Surrogate-model predictions

monoclinic hafnium dioxide, Ba–Si defect pair (Ba(Hf)–Si(O)) | ML-hybrid DFT (HSE06) (remark: shallow levels aren't counted) | E(0/+2) - E_VBM 3.26 eV